Surrogate-model predictions

estimated HSE06 hybrid DFT run on GeO2 (space group P3121), B migration by the interstitial mechanism, α-quartz, charge +3 finished: migration barrier = 0.91 eV
ML-HSE06 hybrid DFT run on ordered Hf0.5Zr0.5O2 (space group Pc), Al-B pair (Al_Zr–B_Zr), an ordered alloy finished: Eb (n-type limit, EF = Ec, positive if bound) = 0.11 eV
ML-predicted HSE06 hybrid DFT run on hexagonal boron nitride, Mg-vacancy pair (Mg_B–V_B) (remark: shallow levels aren't counted) finished: (0/-) defect level above the top of the valence band = 2.28 eV
ML-estimated HSE06 hybrid DFT run on molybdenite (molybdenum disulfide) (space group P63/mmc), I-W pair (I_S–W_Mo) finished: Eb (n-type limit, EF = Ec, positive if bound) = -0.04 eV
ML-predicted HSE06 hybrid DFT run on bixbyite indium oxide, Mn_i migration, q = 0 finished: migration barrier = 0.56 eV
estimated HSE06 hybrid DFT run on magnesium oxide (space group Fm-3m), Br-In pair (Br_O–In_Mg) (remark: shallow levels aren't counted) finished: (0/-) defect level above the top of the valence band = 6.2 eV
ML-predicted HSE06 hybrid DFT run on rhombohedral lanthanum aluminate (space group R-3c), Hf-Nb pair (Hf_Al–Nb_La) (remark: shallow levels aren't counted) finished: (3+/2+) defect level above the top of the valence band = 2.94 eV
ML-estimated HSE06 hybrid DFT run on m-zirconia, Ge-C pair (Ge_Zr–C_i) (remark: shallow levels aren't counted) finished: (2+/0) defect level above the top of the valence band = 3.08 eV
ML-HSE06 hybrid DFT run on carbon (space group Fd-3m), Te-Be pair (Te_C–Be_i) finished: Eb (Te_C•• + Be_i• -> (Te_C-Be_i)•••, positive if bound) = -1.88 eV
surrogate HSE06 hybrid DFT run on theta-alumina, P-Ni pair (P_O–Ni_i) (remark: shallow levels aren't counted) finished: (+/0) defect level above the top of the valence band = 3.2 eV
estimated HSE06 hybrid DFT run on zircon-type hafnium silicate, Nb-H pair (Nb_Si–H_i) finished: Eb (Nb_Si• + H_i′ -> (Nb_Si-H_i)×, positive if bound) = 1.83 eV
ML-estimated HSE06 hybrid DFT run on ferroelectric orthorhombic hafnium oxide, K-S pair (K_Hf–S_O) (remark: shallow levels aren't counted) finished: (3+/+) defect level above the top of the valence band = 1.6 eV
surrogate HSE06 hybrid DFT run on BeO (space group P63mc), P migration by the interstitial mechanism, wurtzite, charge +3 finished: migration barrier = 2.16 eV
ML-HSE06 hybrid DFT run on beta-gallium oxide, Sn-Cl pair (Sn_Ga–Cl_i) (remark: shallow levels aren't counted) finished: (+/0) defect level above the top of the valence band = 3 eV
estimated r2SCAN meta-GGA run on tetragonal strontium titanate, Re_i migration, q = +3 finished: migration barrier = 1.96 eV
estimated HSE06 hybrid DFT run on IGZO (space group P2/m), H-K pair (H_i–K_i), an ordered alloy finished: Eb (neutral pair from neutral constituents, positive if bound) = -0.15 eV
ML-HSE06 hybrid DFT run on ceria (CeO2) (space group Fm-3m), P-Zr pair (P_O–Zr_Ce) finished: Eb (P_O••••••• + Zr_Ce× -> (P_O-Zr_Ce)•••••••, positive if bound) = 0.97 eV
ML-HSE06 hybrid DFT run on β-silicon nitride, Sc-O pair (Sc_Si–O_i) finished: Eb (p-type limit, EF = Ev, positive if bound) = 1.3 eV
estimated HSE06 hybrid DFT run on wurtzite aluminum nitride (space group P63mc), Cl-vacancy pair (Cl_N–V_N) (remark: shallow levels aren't counted) finished: (-/2-) defect level below the bottom of the conduction band = 0 eV
ML-r2SCAN meta-GGA run on zinc-blende ZnS, I_i migration, q = +1 finished: migration barrier = 0.68 eV
estimated HSE06 hybrid DFT run on zinc-blende gallium arsenide, Zn-K pair (Zn_Ga–K_i) finished: Eb (p-type limit, EF = Ev, positive if bound) = 0.42 eV
ML-predicted HSE06 hybrid DFT run on wurtzite ZnO (space group P63mc), Cl on O's site next to Mg on Zn's site finished: Eb (Cl_O• + Mg_Zn× -> (Cl_O-Mg_Zn)•, positive if bound) = -0.11 eV
ML-estimated HSE06 hybrid DFT run on zinc-blende indium phosphide, Ag-Be pair (Ag_In–Be_In) (remark: shallow levels aren't counted) finished: (-/2-) defect level above the top of the valence band = 0.51 eV
estimated HSE06 hybrid DFT run on zircon-type ZrSiO4, C-Li pair (C_Zr–Li_Zr) (remark: shallow levels aren't counted) finished: (3+/2+) defect level below the bottom of the conduction band = 6.43 eV
ML-HSE06 hybrid DFT run on sinoite (disilicon dinitride oxide), In-Te pair (In_Si–Te_O) (remark: shallow levels aren't counted) finished: (0/-) defect level above the top of the valence band = 2.52 eV
ML-HSE06 hybrid DFT run on zinc-blende boron arsenide, N-vacancy pair (N_As–V_As) finished: Eb (N_As× + V_As× -> (N_As-V_As)×, positive if bound) = 0.63 eV
estimated HSE06 hybrid DFT run on diamond cubic silicon, Ag-Cu pair (Ag_Si–Cu_i) finished: Eb (neutral pair from neutral constituents, positive if bound) = 1.23 eV
ML-predicted HSE06 hybrid DFT run on anatase TiO2 (space group I41/amd), Mn on Ti's site next to Nb on Ti's site finished: Eb (Mn_Ti× + Nb_Ti• -> (Mn_Ti-Nb_Ti)•, positive if bound) = 0.03 eV
surrogate HSE06 hybrid DFT run on SnO (space group P4/nmm), N migration by the interstitial mechanism, tetragonal, charge 0 finished: migration barrier = 1.41 eV
surrogate HSE06 hybrid DFT run on alpha-germanium, Ca-N pair (Ca_Ge–N_Ge) (remark: shallow levels aren't counted) finished: (+/-) defect level above the top of the valence band = 0.09 eV
surrogate r2SCAN meta-GGA run on hexagonal lanthanum oxide, Sr_i migration, q = +2 finished: migration barrier = 1.42 eV
surrogate HSE06 hybrid DFT run on α-quartz silica (space group P3221), vacancy-Be pair (V_Si–Be_i) (remark: shallow levels aren't counted) finished: (2+/+) defect level above the top of the valence band = 0.71 eV